# Output of a DFT surrogate for known or invented materials

| Compound | Space group | Case | Functional | Remark | Result |
|---|---|---|---|---|---|
| P63/mmc RhTe(10-10) on C2/c YNbO4(010) | - | - | ML-r2SCAN+rVV10 with HSE06 band edges | this method failed a lab check | electron barrier 1.81 eV |
| BeCdTe₂ | I4̄2d | (101) face, from the bulk band edges | ML-r2SCAN+rVV10 | - | ionization potential 5.53 eV |
| Pnnm Bi₂O₂S(110) on top of R3̄m Bi₂Te₃(0001) | - | - | ML-r2SCAN+rVV10 with HSE06 band edges | - | valence offset (film less substrate) 0.14 eV |
| Sc2RhGe | P4/m | - | ML-DFT (r2SCAN) | - | plasma frequency 2.78 eV |
| Co-Cu-Y-Si glass (22 at.% Cu, 9 at.% Y and 7 at.% Si, balance Co) | - | - | ML-DFT (r2SCAN) | a learned potential made the glass | density 7.85 g/cm³ |
| InCrB₂O₆ | R3̄ | native chromium interstitial (Crᵢ), at the chemical potential limit most favorable to the defect | ML-r2SCAN with HSE06 band edges | further charges may be stable | formation energy with Fermi level in mid gap 3.80 eV |
| W3Si2O13 | P31m | (2-1-12) surface | ML-r2SCAN+rVV10 | - | ionization potential 8.35 eV |
| amorphous SiO₂/HfO₂ with a mixed-oxide dipole layer (75% Sr, 25% Ho) | - | - | ML-DFT (r2SCAN) | a learned potential made the glass; this method failed a lab check; the HfO2 is largely crystalline | threshold shift -0.992 V |